All values below are estimates from a machine-learned model of what the named method would give, not calculations or measurements. Some random noise has been added.

For a complex of a single Cu atom replacing Si and one Cu atom in place of a host Si atom at nearest-neighbour separation in SiGe, ordered as zinc blende (the real alloy is random), the pair binding energy (energy of the isolated neutral defects minus that of the neutral pair) at the estimated HSE06 level of theory is 0.3 eV.
With the estimated HSE06 functional, the binding energy (energy released when two neutral defects form a neutral pair) for a pair of adjacent defects in Si (Fd-3m) comprising an extra Ru atom between lattice sites and interstitial N works out to 1.9 eV.
Result for one Mg atom in place of a host Si atom immediately neighbouring one Mg atom in place of a host Si atom in silicon, estimated HSE06 level, pair binding energy (neutral charge states, negative if unbound): about 1.7 eV.
For the pair stabilization energy (energy saved by combining two neutral defects into a neutral complex) of a single F interstitial paired with Y occupying one Si site at nearest-neighbour distance in SiGe, ordered as zinc blende (the real alloy is random), estimated HSE06 yields 1.3 eV.
Our estimated HSE06 estimate of the binding energy for SiGe with a single Cr atom replacing Ge sitting right next to one Ca atom in place of a host Si atom (remark: all defects neutral) is 2.20 eV.
With the estimated HSE06 functional, the pair binding energy (neutral charge states, negative if unbound) for a single vanadium interstitial immediately neighbouring one Hf atom in an interstitial position in Si works out to about 1.38 eV.
For the defect in Si (Fd-3m) made by adding an extra Hf atom between lattice sites to the Ge3V cluster, the capture energy (drop in energy on adding one neutral interstitial to the neutral cluster) at the estimated HSE06 level of theory is about 3.5 eV.
The value we adopt for the estimated HSE06 pair binding energy (energy of the isolated neutral defects minus that of the neutral pair) of the nearest-neighbour pair of the Co-on-Ge substitution and S at an interstitial site in Ge is 1.1 eV.
Result for vanadium at a site normally held by Si and one Ga atom in place of a host Si atom in adjacent positions in the SiGe lattice, estimated HSE06 level, binding energy (cost of moving the two defects far apart, all species neutral): 1.7 eV.
In this work, the cumulative binding energy for a dopant-vacancy complex of composition In2V in Si (Fd-3m) (remark: all defects neutral) at the estimated HSE06 level is 3.83 eV.
Our estimated HSE06 estimate of the sequential binding energy (energy with which the preformed neutral cluster holds one further neutral interstitial) for a vacancy with three Sb on neighbouring lattice sites in Ge with interstitial N attached is 1.9 eV.
The table lists the estimated HSE06 defect binding energy (pair and separate parts all uncharged, positive means bound) for SiGe, ordered as zinc blende (the real alloy is random) containing Se on the Si sublattice and N at an interstitial site as nearest neighbours as about 1.2 eV.
Next is Ca substituting for Si immediately neighbouring a single Co interstitial in SiGe, ordered as zinc blende (the real alloy is random), where estimated HSE06 puts the binding energy (separated minus paired, all defects neutral) at 1.90 eV.
If you need the binding energy (cost of moving the two defects far apart, all species neutral) for interstitial Li paired with a single Cu interstitial at nearest-neighbour distance in SiGe, ordered as zinc blende (the real alloy is random), estimated HSE06 gives about 0.6 eV.
System: a complex of an extra Mn atom between lattice sites and an extra Ag atom between lattice sites at nearest-neighbour separation in SiGe, ordered as zinc blende (the real alloy is random); functional: estimated HSE06; defect binding energy (pair and separate parts all uncharged, positive means bound): 0.2 eV.
The estimated HSE06 value of the pair stabilization energy (energy saved by combining two neutral defects into a neutral complex) for the Li_i defect and Be on the Ge sublattice side by side in Ge (Fd-3m) is 1.26 eV.
If estimated HSE06 is used for the first-neighbour pair formed by the O_Ge substitutional defect and Cu at an interstitial site in Ge, the resulting pair stabilization energy (energy saved by combining two neutral defects into a neutral complex) is about 1.6 eV.
